Estimates, from a fitted model

Columns: ML-estimated Debye temperature [K]; ML-estimated T_m [K]; ML-estimated volume per atom [Å³/atom]; ML-estimated bulk modulus [GPa]
Li0.88Nb3O0.53N3.47, 470 2173 10.76 229
Na0.752K0.048FeAs, 270 1241 18.45 51
SrAs, 250 1628 30.7 45.8
Dy6MnSe2, 210 1635 25.2 64
ZrNbCeCoCu, 230 1185 18.68 102
ZrTa, 160 2161 20.5 128
GdGePt2O2, 260 1700 14.91 165
YAsPt, 260 1889 19.89 121
GdZrPd, 200 1455 22.7 84
PrSnRh (Pnma, #62), 240 1710 22.1 98
GeBi4Se7, 180 906 27.3 45.4
Rb2SiPbO4, 220 1175 18.81 38.6
SrBa2In2As4, 210 1461 29.7 41.4
CaCuCCl4S (P-1, #2), 200 575 23.4 20.8
Gd5Ni2, 180 1072 26.3 44.3
RbZrAgO3, 280 1445 17.09 75
CaCu2Sn2Se2S3, 240 1059 22.3 47.0
CuZn2, 370 900 13.62 98
K2FeAg2H5O, 230 637 14.43 28.5
Sr2FeZn2As2O2, 260 1529 17.46 67
Ni8CrS8, 380 1319 14.26 114
V6DyIn6 (P6/mmm), 360 1558 18.36 112
gallium monoiodide, 150 586 32.8 19.9
NaMo2O6, 370 1155 13.01 64